# Estimates from a network trained on simulations (not calculations)

Compound; Theory; Remark; Work of separation [J/m²]
Zn(0001) on N-ended Ta2N(−12−11) (ε-Fe2N structure); ML-r2SCAN+rVV10; this method failed a lab check; 2.10
CuAu(101) on a Si-terminated Mo5Si3(110) substrate; ML-r2SCAN+rVV10; this method failed a lab check; 2.60
Mo(110) on a WO2(100) substrate; ML-r2SCAN+rVV10; this method failed a lab check; 2.77
Cu3Au(111) on MgF2(101) (rutile structure); ML-r2SCAN+rVV10; this method failed a lab check; 0.49
V(110) on a Mo2C(111) substrate; ML-r2SCAN+rVV10; this method failed a lab check; 4.75
Sn(100) on a C54-structured TiSi2(001) substrate; ML-r2SCAN+rVV10; this method failed a lab check; 1.60
Ta(110) on a β-gallia-structured Ga2O3(100) substrate; ML-r2SCAN+rVV10; this method failed a lab check; 2.00
Rh(001) on Ca-ended CaTiO3(010) (orthorhombic perovskite structure); ML-r2SCAN+rVV10; this method failed a lab check; 1.36
Rh(111) on Pd2Si(0001) (Fe2P structure); ML-r2SCAN+rVV10; this method failed a lab check; 3.73
Sr(001) on a VC(001) substrate; ML-r2SCAN+rVV10; this method failed a lab check; 1.42
CoAl(110) on a Ca-terminated CaTiO3(010) substrate; ML-r2SCAN+rVV10; this method failed a lab check; 1.08
Be(0001) on Mo2C(110) (ζ-Fe2N structure); ML-r2SCAN+rVV10; this method failed a lab check; 3.72
Pb(001) on a Zr-terminated SrZrO3(101) substrate; ML-r2SCAN+rVV10; this method failed a lab check; 0.54
Na(110) on a quartz-structured SiO2(0001) substrate; ML-r2SCAN+rVV10; this method failed a lab check; 0.19
Cu(111) on a Mo-terminated MoB2(0001) substrate; ML-r2SCAN+rVV10; this method failed a lab check; 4.10
In(101) on an Y2SiO5(001) substrate; ML-r2SCAN+rVV10; this method failed a lab check; 0.73
Co(0001) on a MoN(0001) substrate; ML-r2SCAN+rVV10; this method failed a lab check; 3.54
Li(110) on a MoSi2(001) substrate; ML-r2SCAN+rVV10; this method failed a lab check; 2.32
CuPd(110) on a TaC(110) substrate; ML-r2SCAN+rVV10; this method failed a lab check; 3.98
TiN(001) on a TiC(001) substrate; ML-r2SCAN+rVV10; this method failed a lab check; 1.51
Fe(110) on an YF3(001) substrate; ML-r2SCAN+rVV10; this method failed a lab check; 0.90
Rh(111) on a β-gallia-structured Ga2O3(100) substrate; ML-r2SCAN+rVV10; this method failed a lab check; 1.04
Mo(110) on SnO2(110) (rutile structure); ML-r2SCAN+rVV10; this method failed a lab check; 2.62
Re(0001) on a Ti-terminated Ti2AlC(0001) substrate; ML-r2SCAN+rVV10; this method failed a lab check; 5.46